Estimates, from a fitted model

For each compound: ML-estimated microhardness [GPa]; ML-estimated thermal conductivity [W/(cm K)]; ML-estimated melting point [K]; ML-estimated enthalpy of formation [eV per atom]
AgSbCu (Pnma) is 2.19 0.295 910 0.00
Sr₂Hf₀.₂₅Ti₁.₇₅O₆ is 9.4 0.060 2200 -3.49
Sm₃Al₅S₁₂ is 4.09 0.0162 1400 -1.75
P₀.₉₉Pd₀.₀₈Se₁.₉₄Te₀.₀₆ is 1.30 0.0182 700 -0.15
Fe2CrGe is 6.9 0.087 1600 -0.08
Ti0.75V0.25C is 32.9 0.308 3000 -0.87
YMnCoSn is 4.85 0.061 1500 -0.41
ScCo5 is 3.29 0.299 1600 -0.20
Zr₀.₆₄V₀.₃₆C is 29.0 0.172 3000 -0.84
RuGe₀.₃₂Sb₂Te₀.₆₈ is 4.47 0.0223 1200 -0.28
SmFe₃O is 8.2 0.083 1800 -1.01
Cu₆Ge₅ is 5.7 0.373 810 -0.02
ScIr3 is 3.48 0.379 2300 -0.62
B₂OsW is 18.8 0.394 2500 -0.28
TaZrMoTi is 3.97 0.200 1900 -0.09
CaCoSn is 4.07 0.085 1300 -0.39
SrGeH₆ is 3.22 0.0240 660 -0.08
Co₅SiB₂ is 11.6 0.160 1500 -0.34
HfNi₅Al₂ is 6.9 0.159 1600 -0.57
Cs₃N is 0.68 0.0077 570 -0.11
Rh0.978Ru0.0182Os0.0078Pt0.006Ni0.006As (Pnma) is 7.2 0.063 1400 -0.51